Surrogate-model predictions

{"compound": "P213 cobalt monosilicide (110)/P4/mmm FeNi(101) junction", "method": "ML-r2SCAN+rVV10", "work of separation [J/m²]": 3.68}
{"compound": "R-3m KErTe2(0001)/Pnma yttrium scandate (001) junction", "method": "ML-r2SCAN+rVV10", "work of separation [J/m²]": 0.38}
{"compound": "Fm-3m xenon(110)/Fm-3m strontium chloride (111) junction", "method": "ML-r2SCAN+rVV10", "work of separation [J/m²]": 0.13}
{"compound": "Fm-3m Ni(110) on I4/mcm W5Si3(110)", "method": "ML-r2SCAN+rVV10", "work of separation [J/m²]": 5.29}
{"compound": "lead(111) on molybdenum dioxide (010)", "method": "ML-r2SCAN+rVV10", "remark": "this method has passed no lab check, and failed one on pairs that react", "work of separation [J/m²]": 0.51}
{"compound": "Fm-3m Co2MnSn(100)/I4/mmm Ba2ZrO4(001) junction", "method": "ML-r2SCAN+rVV10", "remark": "this method failed a lab check: work of separation", "work of separation [J/m²]": 1.51}
{"compound": "Cmcm vanadium monoboride (010)/Fm-3m rubidium telluride (110) junction", "method": "ML-r2SCAN+rVV10", "remark": "this method failed a lab check: work of separation", "work of separation [J/m²]": 0.94}
{"compound": "Fm-3m magnesium selenide (100)/P3121 selenium(10-10) junction", "method": "ML-r2SCAN+rVV10", "work of separation [J/m²]": 0.25}
{"compound": "Pm-3m scandium trialuminide (110)/Pm-3n Nb3Pt(110) junction", "method": "ML-r2SCAN+rVV10", "work of separation [J/m²]": 4.48}
{"compound": "Pnma dinickel silicide (100)/Fd-3m bismuth iridate (100) junction", "method": "ML-r2SCAN+rVV10", "work of separation [J/m²]": 2.25}
{"compound": "Au(001) on Ta2O5(111) (B-type pentoxide structure)", "method": "ML-r2SCAN+rVV10", "remark": "this method failed a lab check: a work of adhesion's change between two substrates", "work of separation [J/m²]": 0.57}
{"compound": "Pnma SrSnO3(001) on Fd-3m ZnAl2O4(110)", "method": "ML-r2SCAN+rVV10", "work of separation [J/m²]": 2.98}
{"compound": "Im-3m niobium(110)/Fd-3m LuRh2(100) junction", "method": "ML-r2SCAN+rVV10", "work of separation [J/m²]": 4.2}
{"compound": "silver(001) on aluminum nitride (11−20)", "method": "ML-r2SCAN+rVV10", "remark": "this method failed its lab check", "work of separation [J/m²]": 1.19}
{"compound": "Cmcm chromium monoboride (010)/Pm-3m LuMg(100) junction", "method": "ML-r2SCAN+rVV10", "work of separation [J/m²]": 3.37}
{"compound": "I4/mmm indium(110)/I4/m Ta4N5(100) junction", "method": "ML-r2SCAN+rVV10", "work of separation [J/m²]": 1.63}
{"compound": "Pnma diniobium carbide (100)/P6/mmm NdGa2(10-11) junction", "method": "ML-r2SCAN+rVV10", "work of separation [J/m²]": 3.09}
{"compound": "Immm Sr2PdO3(001)/I-42d copper gallium diselenide (110) junction", "method": "ML-r2SCAN+rVV10", "work of separation [J/m²]": 0.57}
{"compound": "P63/mcm Hf5Ge3(10-10) on Cmc21 Bi2SiO5(100)", "method": "ML-r2SCAN+rVV10", "remark": "this method failed a lab check: work of separation", "work of separation [J/m²]": 4.1}
{"compound": "P6/mmm zirconium diboride (0001)/P63/mmc indium monoselenide (0001) junction", "method": "ML-r2SCAN+rVV10", "remark": "this method failed a lab check: work of separation", "work of separation [J/m²]": 1.99}
{"compound": "cobalt(0001) on W-terminated ditungsten boride (001)", "method": "ML-r2SCAN+rVV10", "remark": "this method has passed no lab check, and failed one on pairs that react", "work of separation [J/m²]": 5.61}
{"compound": "P63/mmc erbium(0001)/R-3m Pt2Te3(0001) junction", "method": "ML-r2SCAN+rVV10", "work of separation [J/m²]": 2.26}
{"compound": "P4132 Ta3Al2C(110)/Fm-3m calcium(100) junction", "method": "ML-r2SCAN+rVV10", "work of separation [J/m²]": 2.33}
{"compound": "Pm-3m PrHg(111)/Pm-3m Ca3BiN(110) junction", "method": "ML-r2SCAN+rVV10", "remark": "this method failed a lab check: work of separation", "work of separation [J/m²]": 1.6}